Surrogate-model predictions

ML-estimated r2SCAN+rVV10 run on cubic Sc3InN (111)/L12 TmIn3 (111) junction finished: work of separation W_sep = 2.55 J m-2
ML-estimated r2SCAN+rVV10 run on orthorhombic Ag3Sn (100)/cubic Cs2GeF6 (111) junction (remark: this method failed a lab check: work of separation) finished: work of separation W_sep = 0.26 J m-2
ML-estimated r2SCAN+rVV10 run on orthorhombic Zr3AlN (010)/orthorhombic FeAl6 (100) junction finished: work of separation W_sep = 3.49 J m-2
ML-estimated r2SCAN+rVV10 run on hexagonal Y5Ge3 (10-10)/hexagonal Ti (0001) junction finished: work of separation W_sep = 3.12 J m-2
ML-estimated r2SCAN+rVV10 run on full-Heusler Co2FeAl (110)/orthorhombic CrSBr (001) junction (remark: this method failed a lab check: work of separation) finished: work of separation W_sep = 0.29 J m-2
ML-estimated r2SCAN+rVV10 run on cubic TaIr3 (110)/orthorhombic ScGe (001) junction finished: work of separation W_sep = 4.47 J m-2
ML-estimated r2SCAN+rVV10 run on D8m W5Si3 (100)/cubic Ni3Ge (100) junction finished: work of separation W_sep = 4.66 J m-2
ML-estimated r2SCAN+rVV10 run on cubic Laves phase YPt2 (110)/rhombohedral Ti5Al2C3 (0001) junction finished: work of separation W_sep = 4.3 J m-2
ML-estimated r2SCAN+rVV10 run on delafossite PtCoO2 (01-12)/zircon GdVO4 (100) junction (remark: this method failed a lab check: work of separation) finished: work of separation W_sep = 1.27 J m-2
ML-estimated r2SCAN+rVV10 run on Al-terminated Ti2AlN (0001) (211 MAX type)–V (110) interface (remark: this method has passed no lab check, and failed one on pairs that react) finished: work of separation W_sep = 4 J m-2
ML-estimated r2SCAN+rVV10 run on Im-3m W(111) on Pm-3m TiIr3(110) finished: work of separation W_sep = 6.58 J m-2
ML-estimated r2SCAN+rVV10 run on Cmcm Pd3Te2(010) on Pnma Sb2Se3(100) (remark: this method failed a lab check: work of separation) finished: work of separation W_sep = 0.65 J m-2
ML-estimated r2SCAN+rVV10 run on cubic MgAu (110)/tetragonal Mo2N (001) junction finished: work of separation W_sep = 2.22 J m-2
ML-estimated r2SCAN+rVV10 run on TiAl3-type NbGa3 (001)/orthorhombic CaSnO3 (100) junction (remark: this method failed a lab check: work of separation) finished: work of separation W_sep = 1.81 J m-2
ML-estimated r2SCAN+rVV10 run on MAX-phase Zr2InN (0001)/tetragonal TiAlN2 (001) [rock salt (100)] junction finished: work of separation W_sep = 3.24 J m-2
ML-estimated r2SCAN+rVV10 run on P42/mnm RuO2(100) on P42/mnm MnO2(110) (remark: this method failed a lab check: work of separation) finished: work of separation W_sep = 1.5 J m-2
ML-estimated r2SCAN+rVV10 run on orthorhombic CaBr2 (110)/rhombohedral RbNdSe2 (10-14) junction finished: work of separation W_sep = 0.52 J m-2
ML-estimated r2SCAN+rVV10 run on monoclinic Sr2Ru3O10 (100)/rhombohedral CsICl2 (01-12) junction (remark: this method failed a lab check: work of separation) finished: work of separation W_sep = 0.35 J m-2
ML-estimated r2SCAN+rVV10 run on rock-salt ThGe (100)/tetragonal Ti2N (210) junction finished: work of separation W_sep = 2.45 J m-2
ML-estimated r2SCAN+rVV10 run on orthorhombic BaSiN2 (010)/monoclinic Ba2ZnO3 (001) junction finished: work of separation W_sep = 0.69 J m-2
ML-estimated r2SCAN+rVV10 run on oP10-CrB4 (001)/TiO2 (101) (I4_1/amd) junction (remark: this method failed a lab check: work of separation) finished: work of separation W_sep = 1.53 J m-2
ML-estimated r2SCAN+rVV10 run on hexagonal Cd (0001)/tetragonal KAlF4 (001) junction (remark: this method failed a lab check: work of separation) finished: work of separation W_sep = 0.16 J m-2
ML-estimated r2SCAN+rVV10 run on hexagonal Tc (10-11)/body-centered cubic Nb (100) junction finished: work of separation W_sep = 4.89 J m-2
ML-estimated r2SCAN+rVV10 run on Fm-3m LaMg3(110) on Fm-3m Ag(100) finished: work of separation W_sep = 2.03 J m-2
ML-estimated r2SCAN+rVV10 run on PdSi (111) (MnP type)–Rh (001) interface (remark: this method has passed no lab check, and failed one on pairs that react) finished: work of separation W_sep = 4.41 J m-2
ML-estimated r2SCAN+rVV10 run on CsCl-type ErMg (111)/rhombohedral MnTiO3 (0001) junction (remark: this method failed a lab check: work of separation) finished: work of separation W_sep = 2.9 J m-2
ML-estimated r2SCAN+rVV10 run on Ta2C (01−11) (anti-CdI2 type)–Pd (001) interface (remark: this method has passed no lab check, and failed one on pairs that react) finished: work of separation W_sep = 4.32 J m-2
ML-estimated r2SCAN+rVV10 run on ZrSi (111) (FeB type)–La (001) interface (remark: this method has passed no lab check, and failed one on pairs that react) finished: work of separation W_sep = 2.25 J m-2
ML-estimated r2SCAN+rVV10 run on Ir(111) on N-ended TaN(10−12) (tungsten carbide structure) (remark: this method has passed no lab check, and failed one on pairs that react) finished: work of separation W_sep = 2.84 J m-2
ML-estimated r2SCAN+rVV10 run on P4/mbm YB4(100) on Fm-3m Mg2Sn(111) (remark: this method failed a lab check: work of separation) finished: work of separation W_sep = 1.64 J m-2
ML-estimated r2SCAN+rVV10 run on L12 ThRh3 (100)/WC-type ZrTe (10-10) junction finished: work of separation W_sep = 2.45 J m-2
ML-estimated r2SCAN+rVV10 run on orthorhombic YBO3 (100)/TiO2 (110) (P4_2/mnm) junction finished: work of separation W_sep = 1.43 J m-2